crystal, functional, remark, result
monolayer ZrSe2 on Ni(111), ML-r2SCAN+rVV10, -, unrelaxed work of separation 1.3 J/m²
Cd(0001) on WSi2(101) (molybdenum disilicide structure), ML-r2SCAN+rVV10, this method failed a lab check, work of separation 1.5 J/m²